Q: What does ML-DFT-r2SCAN give for Pr2MgNiO6 (P21/c)?
A: The Froehlich coupling parameter of the electron polaron is 2.30.

Task: estimate the ML-DFT-r2SCAN result for Sc₂AcRb₃Te₆ (C2/m, no. 12).
Answer: Froehlich coupling parameter of the electron polaron 2.04

Task: estimate the ML-DFT-r2SCAN result for Ag₂SrGeSeS₃ (P1, no. 1).
Answer: Froehlich coupling parameter of the electron polaron 1.15

Task: estimate the ML-DFT-r2SCAN result for YAg₂BO₄ (P3̄m1, no. 164).
Answer: Froehlich coupling parameter of the electron polaron 1.67

Task: estimate the ML-DFT-r2SCAN result for Zn₄N₂O₉ (P2₁, no. 4).
Answer: Froehlich coupling parameter of the electron polaron 4.3

Task: estimate the ML-DFT-r2SCAN result for Gd₄Al₂GeAu₄O₁₆ (P2₁, no. 4).
Answer: Froehlich coupling parameter of the electron polaron 2.78

Task: estimate the ML-DFT-r2SCAN result for Sn₃O₄ (P4₂/mbc, no. 135).
Answer: Froehlich coupling parameter of the electron polaron 1.06

Q: What does ML-DFT-r2SCAN give for Sr₂CN₂Cl₂ (C2/m, no. 12)?
A: The Froehlich coupling parameter of the electron polaron is 2.77.

Task: estimate the ML-DFT-r2SCAN result for Ca2P2S6 (C2/m).
Answer: Froehlich coupling parameter of the electron polaron 2.05

Task: estimate the ML-r²SCAN+rVV10 and r²SCAN result for Sn₆Rb₂K₄S₁₅ (C2, no. 5).
Answer: Froehlich coupling parameter of the electron polaron 2.02

Q: What does ML-r²SCAN+rVV10 and r²SCAN give for Zr₂Sr₃Se₇ (I4/mmm, no. 139)?
A: The Froehlich coupling parameter of the electron polaron is 1.59.

Task: estimate the ML-r²SCAN+U+rVV10 and r²SCAN+U result for UO₂ (P3̄m1, no. 164).
Answer: Froehlich coupling parameter of the electron polaron 2.78